Estimated by a model fitted to DFT

At the ML-predicted HSE06 level, the Na_Zr-Te_O complex in Hf0.5Zr0.5O2 in hafnia's polar orthorhombic form, with Hf and Zr in alternate (001) planes (remark: shallow levels aren't counted) shows a +3/+1 level relative to the VBM of 1.54 eV.
At the surrogate r2SCAN level, the Cr interstitial in charge state +3 in SnO [P4/nmm] (tetragonal) shows a hopping barrier for long-range diffusion of 1.01 eV.
At the ML-HSE06 level, an extra, interstitial H atom beside Sn replacing a Hf atom in monoclinic HfO2 (remark: shallow levels aren't counted) shows a transition level above valence band (-1/-3) of 4.81 eV.
At the ML-HSE06 level, the Sn_Al-V_Al pair in wurtzite AlN [P63mc] (remark: shallow levels aren't counted) shows a thermodynamic +1/0 level above the valence band of 1.35 eV.
At the estimated HSE06 level, the nearest-neighbour pair of an extra Li atom between lattice sites and the K_i defect in wurtzite ZnO shows a binding energy (positive if they attract) (between neutral defects) of -0.33 eV.
At the estimated r2SCAN level, interstitial Cr diffusion in CaF2 [Fm-3m] (fluorite-type, charge +3) shows a migration barrier of 2.34 eV.
According to ML-HSE06, a nearest-neighbor pair of K on the Ga site and Ca substituting for Ga in β-Ga2O3 has a charge-conserving binding energy for Ca_Ga(-1) + K_Ga(0) → Ca_Ga–K_Ga(-1) of 0.61 eV.
At the surrogate r2SCAN level, La hopping via vacancies in MgO [Fm-3m] (rock-salt, on Mg's site, paired with a vacancy of Mg, charge -1) shows a migration energy of 2.99 eV.